| compound | space group | case | theory | remark | result |
|---|---|---|---|---|---|
| TlBeAsTe | Pm | - | ML-r2SCAN | - | electronic permittivity by r2SCAN 12 |
| Zn₅Pt₂La | Immm | - | ML-r2SCAN | - | predicted band gap 0.0 eV |
| (0001) Mg₅BaAs₄ surface | P3̄m1 | from the bulk band edges | ML-r2SCAN | - | ionization energy 3.8 eV |
| Fe(110) on HfSi(111) (FeB structure) | - | - | ML-r2SCAN+rVV10 | this method failed a lab check | work of separation 3.8 J/m² |